Values estimated by a neural network for real and hypothetical materials (not first-principles results):

At the ML-r2SCAN meta-GGA level, BeAs₂ in C2/c (temp. 300 K) shows a lattice thermal conductivity κl in the absence of isotopic disorder of 49 W/m-K.
At the ML-r2SCAN+rVV10 level, K₅SnAs₂Sb in Pnma shows a κL (avg., isotopically pure, 300 K, r2SCAN-BTE) of 0.45 W/m-K.
According to ML-r2SCAN meta-GGA, Ba₁₀BeCd₃Ge₄O₂₄ in C222₁ (temp. 300 K) has a lattice thermal conductivity κl in the absence of isotopic disorder of 1.00 W/m-K.
At the ML-r2SCAN meta-GGA level, Ba3Te2SeO16 in Pmmm (at 300 K) shows a lattice thermal conductivity κl in the absence of isotopic disorder of 1.36 W/m-K.
At the ML-r2SCAN+rVV10 level, Mg₆Zr₅Zn₄Ge₅As₂₀ in I-4 shows a κL (avg., isotopically pure, 300 K, r2SCAN-BTE) of 4.8 W/m-K.
According to ML-r2SCAN+rVV10, Cl2O5 in P21/c (at 300 K) has a lattice thermal conductivity κl in the absence of isotopic disorder of 1.11 W/m-K.
According to ML-r2SCAN meta-GGA, SrLi₂Th₆O₁₆ in P4₁ (temp. 300 K) has a lattice thermal conductivity κl in the absence of isotopic disorder of 2.88 W/m-K.
According to ML-r2SCAN meta-GGA, CsTiB₆O₁₁ in R3 has a κL (avg., isotopically pure, 300 K, r2SCAN-BTE) of 2.16 W/m-K.
According to ML-r2SCAN meta-GGA, Sr₃Sn₉O₄ in R32 (temp. 300 K) has a lattice thermal conductivity κl in the absence of isotopic disorder of 1.05 W/m-K.
According to ML-r2SCAN meta-GGA, SrMgCu₂F₈ in P2₁/m (temp. 300 K) has a lattice thermal conductivity κl in the absence of isotopic disorder of 1.94 W/m-K.
At the ML-r2SCAN meta-GGA level, Li₄Ga₃Ge₃O₁₂(BH₄) in P-43n (temp. 300 K) shows a lattice thermal conductivity κl in the absence of isotopic disorder of 6.7 W/m-K.
At the ML-r2SCAN meta-GGA level, RbNaO in P4/nmm (temp. 300 K) shows a lattice thermal conductivity κl in the absence of isotopic disorder of 1.98 W/m-K.
According to ML-r2SCAN+rVV10, Be₂Ba₂As₃P in C2 has a κL (avg., isotopically pure, 300 K, r2SCAN-BTE) of 3.3 W/m-K.
According to ML-r2SCAN+rVV10, Zn₃Al₂S₆ in C2 (temperature: 300) has a κL (avg., isotopically pure, 300 K, r2SCAN-BTE) of 12.0 W/m-K.
At the ML-r2SCAN meta-GGA level, FeV(BO₃)₂ in P312 shows a κL (avg., isotopically pure, 300 K, r2SCAN-BTE) of 12.8 W/m-K.
According to ML-r2SCAN+U, Ni₃MoO₆ in P2₁/c (temp. 300 K) has a lattice thermal conductivity κl in the absence of isotopic disorder of 4.5 W/m-K.
At the ML-r2SCAN meta-GGA level, LiGa₂AgO₄ in Pmmn (temperature: 300) shows a κL (avg., isotopically pure, 300 K, r2SCAN-BTE) of 11.9 W/m-K.
According to ML-r2SCAN+rVV10, LiScSeS in R3m (temperature: 300) has a κL (avg., isotopically pure, 300 K, r2SCAN-BTE) of 4.4 W/m-K.
According to ML-r2SCAN meta-GGA, Be₂Si₂SbAs₃ in Pc has a κL (avg., isotopically pure, 300 K, r2SCAN-BTE) of 65 W/m-K.
According to ML-r2SCAN meta-GGA, Li₁₀Ga₂SiAg₄S₁₂ in P-1 has a κL (avg., isotopically pure, 300 K, r2SCAN-BTE) of 0.73 W/m-K.
According to ML-r2SCAN meta-GGA, ScOCl in P4/nmm (at 300 K) has a lattice thermal conductivity κl in the absence of isotopic disorder of 6.6 W/m-K.
At the ML-r2SCAN meta-GGA level, ZnBe2Se3 in Cc (at 300 K) shows a lattice thermal conductivity κl in the absence of isotopic disorder of 21.5 W/m-K.
At the ML-r2SCAN meta-GGA level, LiSm₂YTe₅ in Cmcm (temperature: 300) shows a κL (avg., isotopically pure, 300 K, r2SCAN-BTE) of 1.49 W/m-K.
According to ML-r2SCAN meta-GGA, Si₁₅Sn₃Ge₁₄ in C222 (temp. 300 K) has a lattice thermal conductivity κl in the absence of isotopic disorder of 18.8 W/m-K.
According to ML-r2SCAN meta-GGA, Ba₄PF₅ in Immm (temp. 300 K) has a lattice thermal conductivity κl in the absence of isotopic disorder of 2.05 W/m-K.
At the ML-r2SCAN meta-GGA level, LaTb₃Pu₄O₁₄ in P4/mbm (temp. 300 K) shows a lattice thermal conductivity κl in the absence of isotopic disorder of 2.78 W/m-K.
According to ML-r2SCAN+rVV10, Tl2WSe4 in Pnma (temperature: 300) has a κL (avg., isotopically pure, 300 K, r2SCAN-BTE) of 0.295 W/m-K.
According to ML-r2SCAN meta-GGA, Y₁₁Ga₂₀SbO₄₈ in F222 (temperature: 300) has a κL (avg., isotopically pure, 300 K, r2SCAN-BTE) of 5.1 W/m-K.
At the ML-r2SCAN meta-GGA level, Cs₂Li₂SiS₄ in R3m shows a κL (avg., isotopically pure, 300 K, r2SCAN-BTE) of 1.11 W/m-K.
According to ML-r2SCAN meta-GGA, NaBC in P6₃/mmc (temperature: 300) has a κL (avg., isotopically pure, 300 K, r2SCAN-BTE) of 98 W/m-K.
At the ML-r2SCAN meta-GGA level, Cr₂O₃ in P-31c (temp. 300 K) shows a lattice thermal conductivity κl in the absence of isotopic disorder of 39 W/m-K.
At the ML-r2SCAN meta-GGA level, Sr2CaV2O8 in Cmce (at 300 K) shows a lattice thermal conductivity κl in the absence of isotopic disorder of 1.52 W/m-K.